Machine-learning estimates, not calculations

[ML-predicted r2SCAN+rVV10] cubic Pd₃Sn (100)/hexagonal LaBr₃ (101̄0) junction (remark: this method failed a lab check: work of separation): work per unit area to separate the interface into two free surfaces = 0.69 J/m2
[ML-predicted r2SCAN+rVV10] cubic Ag (111)/cubic Rh₂P (100) junction: work per unit area to separate the interface into two free surfaces = 2.9 J/m2
[ML-predicted r2SCAN+rVV10] cubic Mo₃Ga (111)/hexagonal Ti₂AlC (0001) junction: work per unit area to separate the interface into two free surfaces = 4.24 J/m2
[ML-predicted r2SCAN+rVV10] rhombohedral LaAlO₃ (0001)/orthorhombic YAlO₃ (110) junction: work per unit area to separate the interface into two free surfaces = 4.3 J/m2
[ML-predicted r2SCAN+rVV10] rhombohedral PdCoO₂ (011̄2)/orthorhombic VB (010) junction: work per unit area to separate the interface into two free surfaces = 4.13 J/m2
[ML-predicted r2SCAN+rVV10] W (111) [Im3̄m]/monoclinic BaO₂H₂ (001) junction (remark: this method failed a lab check: work of separation): work per unit area to separate the interface into two free surfaces = 1.24 J/m2
[ML-predicted r2SCAN+rVV10] Pm-3m TiRe(111) on Ccce AuSn4(001): work per unit area to separate the interface into two free surfaces = 3.44 J/m2
[ML-predicted r2SCAN+rVV10] Cmcm TaB(010) on Ibam Ba2ZnBi2(010) (remark: this method failed a lab check: work of separation): work per unit area to separate the interface into two free surfaces = 1.73 J/m2
[ML-predicted r2SCAN+rVV10] hexagonal AuSn (101̄0)/tetragonal TiAl₃ (101) junction: work per unit area to separate the interface into two free surfaces = 2.4 J/m2
[ML-predicted r2SCAN+rVV10] cubic Ta (111)/hexagonal Tl (0001) junction: work per unit area to separate the interface into two free surfaces = 2.28 J/m2
[ML-predicted r2SCAN+rVV10] trigonal SiTe₂ (101̄0)/tetragonal In (101) junction: work per unit area to separate the interface into two free surfaces = 0.28 J/m2
[ML-predicted r2SCAN+rVV10] cubic CoSi₂ (110)/orthorhombic CrB₄ (001) junction: work per unit area to separate the interface into two free surfaces = 3.67 J/m2